Machine-learning estimates, not calculations

| Formula | Space group | System | Functional | Remark | Charge-state transition level (4+/3+) referenced to the VBM [eV] |
|---|---|---|---|---|---|
| wurtzite GaN | P63mc | Cl on N's site next to interstitial Ni | surrogate HSE06 hybrid DFT | shallow levels aren't counted | 0.07 |